Properties predicted by machine learning for real and hypothetical materials (not first-principles results).

Q: What does ML-r²SCAN+rVV10 with HSE06 band edges give for In(101) on LiF(110) (rock salt structure)?
A: The electron barrier is 5.70 eV.

Q: What does ML-r²SCAN+rVV10 with HSE06 band edges give for Pd(111) bonded to CuAlO2(01−12)?
A: The electron barrier is 2.07 eV.